Predictions of a model fitted to DFT for real and hypothetical materials (not calculations):

At the ML-r2SCAN+rVV10 with HSE06 band edges level, the Sc(10-10)/single-layer MoSSe (S side down) junction (remark: this method failed a lab check) shows a Schottky barrier Φ<sub>n</sub> of 0.9 eV.
At the ML-r2SCAN+rVV10 with HSE06 band edges level, the Rh(110)/single-layer WSSe (Se side down) junction (remark: this method failed a lab check) shows a Schottky barrier Φ<sub>n</sub> of 1.1 eV.
At the ML-r2SCAN+rVV10 with HSE06 band edges level, monolayer SnS2 on Au(110) (remark: this method failed a lab check) shows a Schottky barrier Φ<sub>n</sub> of 0.2 eV.
At the ML-r2SCAN+rVV10 with HSE06 band edges level, the AuIn<sub>2</sub>(111)/single-layer SnS junction (remark: this method failed a lab check) shows a Schottky barrier Φ<sub>n</sub> of 0.8 eV.
At the ML-r2SCAN+rVV10 with HSE06 band edges level, monolayer WSi2N4 on ZrC(100) (remark: this method failed a lab check) shows a Schottky barrier Φ<sub>n</sub> of 0.7 eV.
At the ML-r2SCAN+rVV10 with HSE06 band edges level, the TiN(110)/single-layer α-In<sub>2</sub>Se<sub>3</sub> (tetrahedral In down) junction (remark: this method failed a lab check) shows a Schottky barrier Φ<sub>n</sub> of 0.3 eV.
At the ML-r2SCAN+rVV10 with HSE06 band edges level, the Pd(110)/single-layer PtS<sub>2</sub> junction (remark: this method failed a lab check) shows a Schottky barrier Φ<sub>n</sub> of 1.2 eV.
At the ML-r2SCAN+rVV10 with HSE06 band edges level, the TaC(100)/single-layer PdSe<sub>2</sub> junction (remark: this method failed a lab check) shows a Schottky barrier Φ<sub>n</sub> of 0.8 eV.
At the ML-r2SCAN+rVV10 with HSE06 band edges level, the W(110)/single-layer MoSe<sub>2</sub> junction (remark: this method failed a lab check) shows a Schottky barrier Φ<sub>n</sub> of 0.8 eV.
According to ML-r2SCAN+rVV10 with HSE06 band edges, the Rh(111)/single-layer WSSe (Se side down) junction (remark: this method failed a lab check) has a Schottky barrier Φ<sub>n</sub> of 1.1 eV.
At the ML-r2SCAN+rVV10 with HSE06 band edges level, the Re(10-10)/single-layer α-In<sub>2</sub>Se<sub>3</sub> (octahedral In down) junction (remark: this method failed a lab check) shows a Schottky barrier Φ<sub>n</sub> of 0.1 eV.
According to ML-r2SCAN+rVV10 with HSE06 band edges, monolayer GaSe on Au(111) (remark: this method failed a lab check) has a Schottky barrier Φ<sub>n</sub> of 1.0 eV.
At the ML-r2SCAN+rVV10 with HSE06 band edges level, the Zr(0001)/single-layer TiS<sub>3</sub> junction (remark: this method failed a lab check) shows a Schottky barrier Φ<sub>n</sub> of 0.0 eV.
At the ML-r2SCAN+rVV10 with HSE06 band edges level, the As(0001)/single-layer GaS junction (remark: this method failed a lab check) shows a Schottky barrier Φ<sub>n</sub> of 0.8 eV.
At the ML-r2SCAN+rVV10 with HSE06 band edges level, the W(111)/single-layer GeSe junction (remark: this method failed a lab check) shows a Schottky barrier Φ<sub>n</sub> of 1.1 eV.
At the ML-r2SCAN+rVV10 with HSE06 band edges level, the V(100)/single-layer Sb<sub>2</sub>Te<sub>3</sub> junction (remark: this method failed a lab check) shows a Schottky barrier Φ<sub>n</sub> of -0.1 eV.